Machine-learning estimates for known or invented materials.

[ML-r²SCAN] RbScCl2O3 (P2_12_12_1, #19): electron band mass = 7.6 m_0
[ML-r²SCAN+U+rVV10] K4Ti4OCl12 (C2/m, #12): electron band mass = 19.7 m_0
[ML-r²SCAN] Fe4YN5 (I4): electron band mass = 1.66 m_0
[ML-r²SCAN] Pb2GeF8 (C2/m, #12): electron band mass = 0.95 m_0
[ML-r²SCAN+rVV10] C20H16F8I4O4 (P-1, #2): electron band mass = 4.2 m_0
[ML-HSE] Ca2RhO4 (Cmmm): electron band mass = 4.7 m_0
[ML-r²SCAN] KLi3Ce2Se6 (C2/m, #12): electron band mass = 45 m_0
[ML-r²SCAN+rVV10, without spin-orbit coupling, over all directions] PbTi2O6 (Pbcn, #60): electron band mass = 1.23 m_0